Surrogate-model predictions

CuAu-I ordered InGaAs2 [#115], (Al(In) + Sn(Ga)) complex, long-range-ordered alloy by estimated HSE06 → binding energy (positive if they attract) (Fermi level at the conduction band's bottom) 0 eV
wurtzite GaN [P63mc], Hf on Ga's site next to Zn on Ga's site by ML-HSE06 → binding energy (positive if they attract) (Hf_Ga(+1) + Zn_Ga(-1) → Hf_Ga–Zn_Ga(0)) 0.57 eV
bromellite (beryllium monoxide), (C(O) + Sr(Be)) complex by ML-predicted HSE06 → binding energy (positive if they attract) (between neutral defects) 1.64 eV
diamond-cubic carbon, Cd diffusing interstitially, q = +2 by surrogate r²SCAN → migration barrier 2.82 eV
Si (elemental silicon), (Lu(Si) + Sb(Si)) complex by surrogate HSE06 (remark: shallow levels aren't counted) → transition level above valence band (+2/+1) 0.04 eV
monoclinic HfO2 [P21/c], Fe on Hf's site next to In on Hf's site by ML-estimated HSE06 (remark: shallow levels aren't counted) → transition level above valence band (0/-1) 0.98 eV
bixbyite diindium trioxide, (Na(In) + Zr(In)) complex by ML-predicted HSE06 → binding energy (positive if they attract) (Na_In(-1) + Zr_In(+1) → Na_In–Zr_In(0)) 0.7 eV
beta-trisilicon tetranitride [#176], (Sb(Si) + Ti(Si)) complex by surrogate HSE06 → binding energy (positive if they attract) (between neutral defects) 1.35 eV
ceria (ceric oxide), (Si(O) + Zn(Ce)) complex by ML-estimated HSE06 (remark: shallow levels aren't counted) → transition level above valence band (+6/+4) 0.48 eV
theta-aluminum(III) oxide, (Cl(O) + S(O)) complex by surrogate HSE06 → binding energy (positive if they attract) (Cl_O(+1) + S_O(+2) → Cl_O–S_O(+3)) -0.41 eV
fluorite-type nickel disilicide, diffusion of Si-site Ru via Si vacancies by ML-r²SCAN → migration barrier 1.98 eV
rutile germanium(IV) oxide [#136], (As(Ge) + Lu(Ge)) complex by ML-estimated HSE06 → binding energy (positive if they attract) (As_Ge(+1) + Lu_Ge(0) → As_Ge–Lu_Ge(+1)) 0.38 eV
Ga2O3 [C2/m], W migration by the interstitial mechanism, β-phase, charge 0 by ML-r²SCAN → migration barrier 1.14 eV
m-zirconium(IV) oxide, (Mg(Zr) + Re(Zr)) complex by ML-estimated HSE06 (remark: shallow levels aren't counted) → transition level above valence band (+3/+1) 0.77 eV
BAs [F-43m], Si migration by the interstitial mechanism, zinc-blende, charge 0 by surrogate r²SCAN → migration barrier 1.21 eV
C54 titanium disilicide, diffusion of Si-site Ni via Si vacancies by ML-r²SCAN → migration barrier 1.15 eV
GaAs [F-43m], C migration by the vacancy mechanism, zinc-blende, on As's site, paired with a vacancy of As, charge -2 by ML-estimated HSE06 → migration barrier 2.59 eV
HfZrO4 (hafnium zirconate) [#7], (Ge(Hf) + v(Zr)) complex, long-range-ordered alloy by ML-estimated HSE06 → binding energy (positive if they attract) (Ge_Hf(0) + v_Zr(-4) → Ge_Hf–v_Zr(-4)) 0.69 eV
zincblende SiGe, (Be(i) + Cr(i)) complex, long-range-ordered alloy by ML-HSE06 → binding energy (positive if they attract) (Be_i(0) + Cr_i(+1) → Be_i–Cr_i(+1)) 0.72 eV
wurtzite AlN [P63mc], Cl on N's site next to a vacancy of N by ML-estimated HSE06 → binding energy (positive if they attract) (Cl_N(+1) + v_N(0) → Cl_N–v_N(+1)) 1.82 eV
zinc-blende ZnSe [F-43m], C on Se's site next to interstitial O by surrogate HSE06 → binding energy (positive if they attract) (C_Se(+2) + O_i(0) → C_Se–O_i(+2)) 1.44 eV
CdTe (cadmium(II) telluride), diffusion of Cd-site Ta via Cd vacancies, q = -2 by ML-estimated HSE06 → migration barrier 1.45 eV
zincblende carborundum, (Ge(Si) + In(C)) complex by ML-predicted HSE06 (remark: shallow levels aren't counted) → transition level above valence band (+2/+1) 0.37 eV
HfSiO4 (hafnium(IV) silicate) [#141], (Al(Hf) + Zn(Hf)) complex by ML-HSE06 → binding energy (positive if they attract) (Al_Hf(+1) + Zn_Hf(0) → Al_Hf–Zn_Hf(+1)) 0.9 eV
h-boron nitride, (C(N) + La(B)) complex by estimated HSE06 (remark: shallow levels aren't counted) → transition level above valence band (+1/0) 2.11 eV
InP (indium monophosphide), (F(P) + Se(P)) complex by ML-HSE06 → binding energy (positive if they attract) (between neutral defects) 0.48 eV
Cu2O (red copper oxide) [#224], (C(Cu) + F(i)) complex by ML-estimated HSE06 → binding energy (positive if they attract) (C_Cu(+1) + F_i(0) → C_Cu–F_i(+1)) 1.23 eV
hexagonal lanthanum sesquioxide, diffusion of La-site Cu via La vacancies, q = -5 by ML-r²SCAN → migration barrier 1.31 eV
Co [P63/mmc], O migration by the vacancy mechanism, hcp, on Co's site, paired with a vacancy of Co by ML-r²SCAN → migration barrier 0.78 eV
zinc-blende GaP [F-43m], Te on P's site next to Zr on Ga's site by ML-HSE06 (remark: shallow levels aren't counted) → transition level above valence band (+1/0) 1.59 eV
alpha-tin(II) oxide [#129], (Sr(Sn) + Zn(Sn)) complex by estimated HSE06 → binding energy (positive if they attract) (Sr_Sn(0) + Zn_Sn(-2) → Sr_Sn–Zn_Sn(-2)) 0.11 eV
Si2N2O (disilicon dinitride oxide) [#36], (F(O) + Li(i)) complex by ML-estimated HSE06 → binding energy (positive if they attract) (between neutral defects) 4.1 eV